Output of a DFT surrogate for real and hypothetical materials (not simulated directly):

formula & space group & functional & effective hole mass along the crystallographic c axis [mₑ] \\
\hline
CaLa$_{4}$Zr$_{4}$O$_{15}$ & No. 143 & ML-r2SCAN & 5 \\
KTlSc$_{2}$Se$_{4}$ & No. 187 & ML-r2SCAN & 0.5 \\
K$_{2}$RuAs$_{2}$Se$_{6}$ & No. 147 & ML-r²SCAN+rVV10 & 6 \\
Ba$_{4}$ZrAs$_{4}$ & No. 115 & ML-r²SCAN+rVV10 & 1.4 \\
Ba2Sr3In5Ge20N35 & P63mc & ML-r2SCAN & 4 \\
Gd$_{3}$ReBi$_{4}$W$_{6}$O$_{32}$ & No. 62 & ML-r2SCAN & 9 \\
K$_{3}$MoO$_{5}$ & No. 140 & ML-r²SCAN+U & 12 \\
RbAg$_{2}$AsSe$_{4}$ & No. 23 & ML-r²SCAN+rVV10 & 0.6 \\
CaLa$_{2}$YTi$_{3}$O$_{13}$ & No. 9 & ML-r²SCAN+U & 5 \\
Be$_{2}$InAsTe$_{2}$ & No. 36 & ML-r2SCAN & 0.7 \\
Bi4Si2O7Se3 & I41/amd & ML-r2SCAN & 1.7 \\
Fr2PdBrCl3 & Amm2 & ML-r²SCAN+rVV10 & 5 \\